Crystal, Symmetry, Method, Net magnetic moment [μB/atom]
Sc₆TeSe₂S₃, C2/m, ML-optB86b-vdW, 0.000
Zn₃Au₂Rb, P3̄m1, ML-r²SCAN, 0.000